Surrogate-model predictions for possibly hypothetical materials (not calculations):

## RhO2/CdZnTe2 (110) metal-semiconductor junction
ML-r²SCAN with HSE06 band edges results
remark: this method failed a lab check
electron barrier: 1.19 eV

## ScRh/β-Ga2O3 (100) metal-semiconductor junction
ML-r²SCAN with HSE06 band edges results
remark: this method failed a lab check
electron barrier: 0.06 eV

## YPt2/GaN (000-1) metal-semiconductor junction
ML-r²SCAN with HSE06 band edges results
remark: this method failed a lab check
electron barrier: 0.34 eV

## Mg5Ga2 on SiGe(110)
ML-r²SCAN with HSE06 band edges results
remark: this method failed a lab check
electron barrier: 0.69 eV

## Er3Si5/diamond (100) metal-semiconductor junction
ML-r²SCAN with HSE06 band edges results
remark: this method failed a lab check; 4f levels left out
electron barrier: 4.38 eV

## MoP on ZnO(0001)
ML-r²SCAN with HSE06 band edges results
remark: this method failed a lab check
electron barrier: -0.11 eV

## Ti3Cu4/6H-SiC (0001) metal-semiconductor junction
ML-r²SCAN with HSE06 band edges results
remark: this method failed a lab check
electron barrier: 0.94 eV

## CaGe/Ge (110) metal-semiconductor junction
ML-r²SCAN with HSE06 band edges results
remark: this method failed a lab check
electron barrier: 0.60 eV

## Nb3Sn/diamond (100) metal-semiconductor junction
ML-r²SCAN with HSE06 band edges results
remark: this method failed a lab check
electron barrier: 3.90 eV

## V2B3 on AlN(0001)
ML-r²SCAN with HSE06 band edges results
remark: this method failed a lab check
electron barrier: 2.81 eV

## LaRu2/β-Ga2O3 (-201) metal-semiconductor junction
ML-r²SCAN with HSE06 band edges results
remark: this method failed a lab check
electron barrier: -0.14 eV

## Sb/AlGaN2 (10-10) metal-semiconductor junction
ML-r²SCAN with HSE06 band edges results
remark: this method failed a lab check
electron barrier: 1.69 eV

## ZrNi/ZnSe (110) metal-semiconductor junction
ML-r²SCAN with HSE06 band edges results
remark: this method failed a lab check
electron barrier: 0.59 eV

## VH2/O-terminated diamond (100) metal-semiconductor junction
ML-r²SCAN with HSE06 band edges results
remark: this method failed a lab check
electron barrier: 3.38 eV

## ErH2 on SiGe(001)
ML-r²SCAN with HSE06 band edges results
remark: this method failed a lab check; 4f levels left out
electron barrier: 0.33 eV

## Sc5Sn3/4H-SiC (0001) metal-semiconductor junction
ML-r²SCAN with HSE06 band edges results
remark: this method failed a lab check
electron barrier: 1.14 eV

## ZrNi3/ZnTe (001) metal-semiconductor junction
ML-r²SCAN with HSE06 band edges results
remark: this method failed a lab check
electron barrier: 1.15 eV

## VP4/AlN (000-1) metal-semiconductor junction
ML-r²SCAN with HSE06 band edges results
remark: this method failed a lab check
electron barrier: 2.30 eV

## Pd3Pb on AlGaSb2(001)
ML-r²SCAN with HSE06 band edges results
remark: this method failed a lab check
electron barrier: 0.49 eV

## CoSn2 on Ge(001)
ML-r²SCAN with HSE06 band edges results
remark: this method failed a lab check
electron barrier: 0.66 eV

## Y5Ge3/6H-SiC (000-1) metal-semiconductor junction
ML-r²SCAN with HSE06 band edges results
remark: this method failed a lab check
electron barrier: 1.76 eV

## V3Pt on 4H-SiC(0001)
ML-r²SCAN with HSE06 band edges results
remark: this method failed a lab check
electron barrier: 1.06 eV

## PtGe/AlGaN2 (000-1) metal-semiconductor junction
ML-r²SCAN with HSE06 band edges results
remark: this method failed a lab check
electron barrier: 2.16 eV

## Ta2Co/CdTe (001) metal-semiconductor junction
ML-r²SCAN with HSE06 band edges results
remark: this method failed a lab check
electron barrier: 0.56 eV